AlGaCu10Te8 in R-3m
functional: ML-r2SCAN+rVV10
reflectance (550 nm): 41.4 %

Y4Mg3Co in P4/mmm
functional: ML-r2SCAN
reflectance (550 nm): 49.9 %

Ni2IrPd6Ru3 in Cmmm
functional: ML-r2SCAN
reflectance (550 nm): 75.1 %

Li4SnMo in P-1
functional: ML-r2SCAN+rVV10
reflectance (550 nm): 48.9 %

Y8Po3B8Br11 in C2/m
functional: ML-r2SCAN+rVV10
reflectance (550 nm): 24.9 %

ScZnAlSn in Pmmm
functional: ML-r2SCAN
reflectance (550 nm): 65.2 %

Hf9Sn2PC6 in C2/c
functional: ML-r2SCAN
reflectance (550 nm): 48.1 %

YNb2B in P6222
functional: ML-r2SCAN
reflectance (550 nm): 53.0 %

Y4Ga2Cu3 in C2/m
functional: ML-r2SCAN
reflectance (550 nm): 52.3 %

ZrRh2Zn in Fm-3m
functional: ML-r2SCAN
reflectance (550 nm): 42.6 %

BaSr2Ca4Co5Ge5 in R-3m
functional: ML-r2SCAN+rVV10
reflectance (550 nm): 44.6 %

Sm3Ga4Si2 in C2/m
functional: ML-r2SCAN
reflectance (550 nm): 51.0 %